Predictions of a model fitted to DFT for known or invented materials (not simulated directly)

glassy Hf<sub>62</sub>C<sub>38</sub> (mass density 2.599 g cm⁻³)
functional: ML-r2SCAN+rVV10
remark: a learned potential made the glass
modulus of elasticity: 193 GPa

Hf<sub>10</sub>Sr<sub>2</sub>Ba<sub>4</sub>Ge<sub>6</sub>S<sub>5</sub> [C2/c]
functional: ML-HSE06
estimated bandgap energy: 0.00 eV

Se<sub>59</sub>Si<sub>25</sub>Ge<sub>16</sub> glass
functional: ML-r2SCAN+D3
remark: a learned potential made the glass
estimated bandgap without tail states: 2.01 eV

CuZn(110) contact to single-layer TiS<sub>3</sub>
functional: ML-r2SCAN+rVV10 with HSE06 band edges
remark: this method failed a lab check
Φ<sub>Bn</sub>: 0.18 eV